Calculated results with some random noise added

According to approximate HSE06 hybrid DFT, Be on Al's site next to a vacancy of Al in wurtzite AlN (P63mc) (remark: Be_Al–v_Al(-4) may not be converged; Be_Al–v_Al can rearrange into a lower defect; v_Al can rearrange into a lower defect) has a pair binding energy for Be_Al^- + Va_Al^3- → (Be_Al-Va_Al)^4- (positive if bound) of -1.76 eV. According to approximate HSE06 hybrid DFT, N on C's site next to a vacancy of C in 3C-SiC (F-43m) has a pair binding energy for N_C^+ + Va_C^2+ → (N_C-Va_C)^3+ (positive if bound) of -1.27 eV.